Rough figures, taken from calculations and perturbed at random.

System: hafnium incorporated on the yttrium sublattice adjacent to a vacant yttrium site in cubic yttrium sesquioxide (Ia3̄); functional: approximate PBE0; Eb for (Hf_{Y}-Va_{Y})′′ formed from Hf_{Y}• + Va_{Y}′′′ (positive means attraction): 1.29 eV.
The table lists the approximate HSE06 + SOC conduction band offset Ec(Si₀.₇₅Ge₀.₁₅₆₂₅Sn₀.₀₉₃₇₅) − Ec(Si₀.₁₂₅Ge₀.₈₇₅) for the Si₀.₁₂₅Ge₀.₈₇₅/Si₀.₇₅Ge₀.₁₅₆₂₅Sn₀.₀₉₃₇₅ heterojunction grown on Si₀.₅Ge₀.₅(001) as about -0.44 eV.
Property: Eb for (F_{O}-N_{O})′′ formed from F_{O}′ + N_{O}′ (positive means attraction); system: fluorine incorporated on the oxygen sublattice adjacent to nitrogen incorporated on the oxygen sublattice in zirconium(IV) silicate (ZrSiO₄) (I4₁/amd) (remark: the host may rearrange around F_O–N_O(-2); the host may rearrange around F_O(-1)); approximate PBE0 value: about -0.1 eV.
The p-type barrier height for a HfN(100) contact on ScVO₄(110) (remark: this method failed a lab check: a barrier's change between two metals on one substrate), according to approximate r2SCAN+rVV10 with HSE06 band edges, is 3.52 eV.
Going by approximate r²SCAN, the ΔG_seg at grain boundaries for Mn-doped Pt at 700 K should be about -0.1 eV.
Density functional theory with approximate r²SCAN puts the upper bound on the 3D migration barrier for arsenic hopping between interstitial positions in β-gallium sesquioxide (C2/m, charge state +5) (remark: r2SCAN's barrier changed by +0.31 eV from the smaller supercell to the larger, so it may not be converged in the cell's size; In r2SCAN a form with the displaced host atom further from the guest, or the host further rearranged, lies up to 0.4 eV below the lowest compact form) at about 2.6 eV.
For reference, the approximate r2SCAN with HSE06 band edges n-type barrier height for NiSi on Si(110), with segregated Se (remark: this method failed its lab check) is about 0.5 eV.
Question: For As_Si at the a-Ti₀.₅₀Si₀.₅₀/Si contact (plane 4, site 4, 4 Si neighbours, sample 9), what is the ΔSBH for electrons in approximate r2SCAN (VASP, relaxed, k points: 4)? Answer: about -0.33 eV.
At the approximate dielectric-dependent hybrid + SOC level, the conduction band offset Ec(YInO₃) − Ec(KNb₀.₂₅Sb₀.₇₅O₃) for KNb0.25Sb0.75O3/YInO3 on YInO3(001) (remark: this method failed a lab check: barrier for electrons) is 2.45 eV.
Density functional theory with approximate r²SCAN puts the relative energy when substituting for Si in the bulk-like region of Si (main interface site = 0) for substitutional Tl on Ge or Si sites at the Ge/Si(001) interface (sheet concentration of 1.69×10¹⁴ atoms/cm²) at 0.5 eV.
The table lists the approximate HSE metastable (2−/−) thermodynamic transition level below the conduction band edge for B on Si's site next to interstitial Cu in α-quartz SiO2 (P3221) (remark: the host may rearrange around B_Si–Cu_i(-2)) as 1.57 eV.
For Au-doped Rh at 600 K, the approximate r²SCAN ΔG_seg at grain boundaries is about -0.5 eV.
